compound	functional	remark	static dielectric constant
amorphous Ge₃₇As₃₆Te₁₂Se₁₅	ML-r²SCAN	a learned potential made the glass	20.7
amorphous Zr₀.₄₅Si₀.₄₁B₀.₁₄O₁.₁₁N₀.₅₄₇	ML-r²SCAN	a learned potential made the glass	13.6
amorphous 56HfO₂-44PbO (mol%)	ML-r²SCAN	a learned potential made the glass	21.1
amorphous 82.3SiO₂-13.5ZrO₂-4.2La₂O₃ (mol%)	ML-r²SCAN	a learned potential made the glass	6.18
amorphous 66.7BaO-25.8SiO₂-7.5Na₂O (mol%)	ML-r²SCAN	a learned potential made the glass	14.1
amorphous Ga₆Se₇₀S₂₄	ML-r²SCAN	a learned potential made the glass	7.7
amorphous 73SiO₂-27MgO (mol%)	ML-r²SCAN	a learned potential made the glass	5.30
amorphous Ta93Hf7 oxide	ML-r²SCAN	a learned potential made the glass	19.1